AuMo/amorphous HfO₂ gate stack by ML-DFT (r2SCAN) (remark: a learned potential made the glass) -> unrelaxed work of separation 1.2 J/m²
BeMo on amorphous SiO2 by ML-DFT (r2SCAN) (remark: a learned potential made the glass) -> unrelaxed work of separation 1.9 J/m²
largely disordered RuSr/amorphous ZrO₂ gate stack by ML-DFT (r2SCAN) (remark: a learned potential made the glass) -> unrelaxed work of separation 3.7 J/m²
largely disordered TiSr/amorphous HfO₂ gate stack by ML-DFT (r2SCAN) (remark: a learned potential made the glass) -> unrelaxed work of separation 3.4 J/m²
Ba3Fe on amorphous SiO2 by ML-DFT (r2SCAN) (remark: a learned potential made the glass) -> unrelaxed work of separation 2.7 J/m²
crystalline IrNi/amorphous ZrO₂ gate stack by ML-DFT (r2SCAN) (remark: a learned potential made the glass) -> unrelaxed work of separation 1.6 J/m²
Au₃Cd/amorphous Al₂O₃ gate stack by ML-DFT (r2SCAN) (remark: a learned potential made the glass) -> unrelaxed work of separation 0.7 J/m²
Ru3Ir on amorphous HfO2 by ML-DFT (r2SCAN) (remark: a learned potential made the glass) -> unrelaxed work of separation 2.1 J/m²